formula & space group & theory & interband ε_2 averaged over 800–2500 nm \\
\hline
Ba2LaAl3Sb6Ir3 & Immm & ML-r²SCAN & 17 \\